# ML estimates for real and hypothetical materials (not first-principles results)

## Sc3CuO6(111) slab (Ia-3)
ML-r²SCAN results
ionization energy: 6.2 eV

## RbZnBr3 (C2/c), (110) surface
ML-r²SCAN+rVV10 results
ionization energy: 6.6 eV